Estimated by a model fitted to DFT

When interstitial Ni paired with a single Pd atom replacing Si at nearest-neighbour distance in c-Si is calculated with ML-HSE06 (remark: shallow levels aren't counted), the ε(0/-1) − E_V is 0.83 eV.
When Cu at a site normally held by Ge with the Se_O substitutional defect as its nearest neighbour in rutile GeO2 is calculated with estimated HSE06 (remark: shallow levels aren't counted), the transition level above valence band (+4/+3) is 0.47 eV.
When F at a site normally held by Ge next to the Al-on-Ge substitution in Ge-I is calculated with ML-estimated HSE06 (remark: shallow levels aren't counted), the thermodynamic +1/0 level above the valence band is 0.32 eV.
When one S atom in place of a host N atom with a single Hf atom replacing Si as its nearest neighbour in β-Si3N4 is calculated with estimated HSE06 (remark: shallow levels aren't counted), the transition level for 0/-1 relative to the VBM is 4.05 eV.
We ran ML-HSE06 on Bi on the C site paired with Ge substituting for Si in 3C-SiC (F-43m) (remark: shallow levels aren't counted) and found that its thermodynamic +1/0 level above the valence band is 2.13 eV.
We ran ML-estimated HSE06 on the 1NN complex of a single Y atom replacing Ga with a single F interstitial in zinc-blende GaSb (F-43m) (remark: shallow levels aren't counted) and found that its ε(+1/-1) − E_V is 0.06 eV.
When Zr at a site normally held by Al paired with Fe substituting for Al at nearest-neighbour distance in wurtzite AlN is calculated with ML-predicted HSE06 (remark: shallow levels aren't counted), the +1/0 charge-state transition energy above the VBM is 2.61 eV.
When Mg substituting for Al next to interstitial H in zinc-blende AlAs is calculated with ML-estimated HSE06 (remark: shallow levels aren't counted), the transition level for 0/-2 relative to the VBM is 1.58 eV.
When a nearest-neighbor pair of a V_B vacancy and oxygen at an arsenic site in zinc-blende BAs is calculated with estimated HSE06 (remark: shallow levels aren't counted), the transition level above valence band (+1/0) is 0.03 eV.
We ran surrogate HSE06 on an extra Be atom between lattice sites immediately neighbouring interstitial Be in wurtzite GaN (remark: shallow levels aren't counted) and found that its location of ε(+2/+1) above the valence band edge is 3.04 eV.
We ran surrogate HSE06 on interstitial F next to interstitial K in α-quartz SiO2 (P3221) (remark: shallow levels aren't counted) and found that its ε(+1/0) above the valence band maximum is 0.93 eV.
When a single La atom replacing Ga and Li occupying one Ga site on neighbouring sites in beta-Ga2O3 (C2/m) is calculated with ML-predicted HSE06 (remark: shallow levels aren't counted), the (+1/0) level measured from the valence band maximum is 1.17 eV.
We ran ML-estimated HSE06 on Ge on C's site next to interstitial F in diamond (remark: shallow levels aren't counted) and found that its energy of the 0/-1 transition above the valence band top is 0.68 eV.
We ran ML-HSE06 on one Cr atom in an interstitial position and substitutional C on the Mg site side by side in B1 MgO (remark: shallow levels aren't counted) and found that its -2/-3 level relative to the VBM is 6.43 eV.
When the first-neighbour pair formed by substitutional N on the O site and Cl on the O sublattice in A-La2O3 is calculated with ML-estimated HSE06 (remark: shallow levels aren't counted), the E(0/-1) − E_VBM is 5.07 eV.
We ran estimated HSE06 on Y occupying one B site and substitutional P on the B site side by side in BN (F-43m) (remark: shallow levels aren't counted) and found that its transition level above valence band (0/-2) is 5.53 eV.
When a Sc_Hf substitution paired with a Mn atom at an interstitial site in monoclinic HfO2 is calculated with ML-predicted HSE06 (remark: shallow levels aren't counted), the ε(0/-1) above the valence band maximum is 3.75 eV.
When a Ni_i interstitial beside an extra, interstitial H atom in alpha-Al2O3 is calculated with surrogate HSE06 (remark: shallow levels aren't counted), the (+4/+3) level measured from the valence band maximum is 0.17 eV.
When Fe on the Zr sublattice paired with the Mg_Hf substitutional defect at nearest-neighbour distance in Hf0.5Zr0.5O2 in hafnia's polar orthorhombic form, with Hf and Zr in alternate (001) planes is calculated with ML-HSE06 (remark: shallow levels aren't counted), the transition level above valence band (0/-1) is 1.19 eV.
When the La_Mo-La_Mo complex in molybdenite (MoS2) (P63/mmc) is calculated with ML-estimated HSE06 (remark: shallow levels aren't counted), the transition level for -1/-2 relative to the VBM is 0.86 eV.
When Ga substituting for O in the first coordination shell of one O atom in an interstitial position in cubic Y2O3 (Ia-3) is calculated with ML-HSE06 (remark: shallow levels aren't counted), the ε(-2/-3) above the valence band maximum is 4.38 eV.
When the W_i defect as a nearest neighbour of the Ba-on-W substitution in 2H-WSe2 is calculated with ML-HSE06 (remark: shallow levels aren't counted), the ε(0/-1) referenced to the valence band edge is 0.82 eV.
We ran ML-estimated HSE06 on the Hf_Ga substitutional defect adjacent to the Be_i defect in crystalline InGaZnO4, with Ga and Zn ordered in rows (remark: shallow levels aren't counted) and found that its transition level above valence band (+3/+1) is 2.95 eV.
We ran ML-estimated HSE06 on the In-on-Si substitution and the Al-on-Si substitution on neighbouring sites in sinoite (Si2N2O) (remark: shallow levels aren't counted) and found that its +1/0 level relative to the VBM is 0.17 eV.
When substitutional beryllium on the gallium sublattice beside silver at a gallium site in cubic GaAs is calculated with ML-HSE06 (remark: shallow levels aren't counted), the thermodynamic -2/-3 level above the valence band is 0.92 eV.
We ran estimated HSE06 on a complex of Y in place of one Zr atom and a C interstitial in monoclinic ZrO2 (P21/c) (remark: shallow levels aren't counted) and found that its transition level for +3/0 relative to the VBM is 3 eV.
We ran ML-HSE06 on a nearest-neighbor pair of a F interstitial and substitutional Sb on the Si sublattice in SiGe, ordered as zinc blende (the real alloy is random) (remark: shallow levels aren't counted) and found that its ε(+2/0) referenced to the valence band edge is 0.01 eV.
We ran ML-HSE06 on a Mn interstitial beside P substituting for Si in hafnon, HfSiO4 (remark: shallow levels aren't counted) and found that its thermodynamic +4/+3 level above the valence band is 1.28 eV.
We ran ML-predicted HSE06 on a single Y atom replacing Cu directly beside In at a site normally held by Cu in cuprite Cu2O (remark: shallow levels aren't counted) and found that its transition level above valence band (+1/0) is 1.5 eV.
When a complex of one N atom in an interstitial position and As at a site normally held by O at nearest-neighbour separation in wurtzite BeO is calculated with surrogate HSE06 (remark: shallow levels aren't counted), the ε(-2/-4) referenced to the valence band edge is 7.79 eV.
We ran ML-predicted HSE06 on the nearest-neighbour pair of La at a site normally held by Zr and Na occupying one Si site in zircon, ZrSiO4 (remark: shallow levels aren't counted) and found that its transition level above valence band (-2/-3) is 2.8 eV.
When a single Co interstitial in the first coordination shell of La at a site normally held by W in 2H-WS2 (P63/mmc) is calculated with estimated HSE06 (remark: shallow levels aren't counted), the transition level above valence band (0/-1) is 0.56 eV.